Approximate values: calculated results with some random noise added.

Approximate HSE06 | a Sc_Ga-Sc_Ga pair in GaN | binding energy E_b (neutral pair from neutral constituents, isolated defects minus complex) | about 0.71 eV
For Si on In's site next to W on In's site in bixbyite In2O3 (Ia-3), we find the approximate HSE06 binding energy E_b (neutral pair from neutral constituents, isolated defects minus complex) to be about 0.05 eV.
The approximate HSE06 binding energy E_b (neutral pair from neutral constituents, isolated defects minus complex) for a Sn_Si-F_O pair in alpha-quartz SiO2 (remark: the host may rearrange around F_O(0)) is 2.14 eV.
Modelling O on N's site next to interstitial H in wurtzite AlN (P63mc) with approximate HSE06, one finds that the binding energy E_b (neutral pair from neutral constituents, isolated defects minus complex) is 3.87 eV.
Evaluating the binding energy E_b (neutral pair from neutral constituents, isolated defects minus complex) for a H_i-Re_Mo pair in molybdenite (MoS2) (P6_3/mmc, no. 194) (remark: the donor level of Re_Mo is probably too deep) with approximate HSE06 gives about 0.64 eV.
If you need the binding energy E_b (neutral pair from neutral constituents, isolated defects minus complex) for C on N's site next to interstitial H in β-Si3N4 (P63/m), approximate HSE06 gives 3.70 eV.
For a F_O-F_O pair in bixbyite Sc2O3, approximate HSE06 gives the binding energy E_b (neutral pair from neutral constituents, isolated defects minus complex) as about 0.10 eV.
Evaluating the binding energy E_b (neutral pair from neutral constituents, isolated defects minus complex) for a Cu_Ga-B_Ga pair in GaAs with approximate HSE06 gives 0.57 eV.
For a N_O-Al_Mg pair in MgO, the approximate HSE06 binding energy E_b (neutral pair from neutral constituents, isolated defects minus complex) is 5.16 eV.
With the approximate HSE06 functional, the binding energy E_b (neutral pair from neutral constituents, isolated defects minus complex) for an O_N-B_Si pair in beta-Si3N4 (P6_3/m, no. 176) (remark: the host may rearrange around O_N(0)) works out to 5.82 eV.
The entry for an Y_Hf-Sn_Hf pair in monoclinic HfO2 records the approximate HSE06 binding energy E_b (neutral pair from neutral constituents, isolated defects minus complex) as about 0.74 eV.
For a Te_P-Te_P pair in GaP (remark: the host may rearrange around Te_P–Te_P(0)), the binding energy E_b (neutral pair from neutral constituents, isolated defects minus complex) expected from approximate HSE06 is about -0.05 eV.
The binding energy E_b (neutral pair from neutral constituents, isolated defects minus complex) obtained with approximate HSE06 for a Mg_Zn-Al_Ga pair in InGaZnO4 (P2/m, no. 10, alloy in an ordered configuration) is 0.32 eV.
The approximate HSE06 functional places the binding energy E_b (neutral pair from neutral constituents, isolated defects minus complex) for a v_Si-N_C pair in 4H-SiC (remark: N_C–v_Si can rearrange into a lower defect; v_Si can rearrange into a lower defect) at 4.0 eV.
If approximate HSE06 is used for an O_i-Si_Al pair in alpha-Al2O3, the resulting binding energy E_b (neutral pair from neutral constituents, isolated defects minus complex) is 4.00 eV.
The approximate HSE06 functional places the binding energy E_b (neutral pair from neutral constituents, isolated defects minus complex) for a F_O-C_O pair in m-HfO2 at 2.67 eV.
Question: For an O_P-Mg_In pair in InP, what is the binding energy E_b (neutral pair from neutral constituents, isolated defects minus complex) in approximate HSE06? Answer: 2.0 eV.
